Al₂Si₂Se₇ in P2₁, #4 / ML-r²SCAN+rVV10 / hole effective mass m_p*: 1.97 m0
Ba₂SnSe₃O₁₂ in P-1, #2 / ML-r²SCAN+rVV10 / hole effective mass m_p*: 6.4 m0
FrMnF3 in R-3m / ML-r²SCAN+U+rVV10 / hole effective mass m_p*: 26.9 m0
Tb(CH₃SN)₂(HCS₂)₃ in C2, #5 / ML-r2SCAN / hole effective mass m_p*: 4.9 m0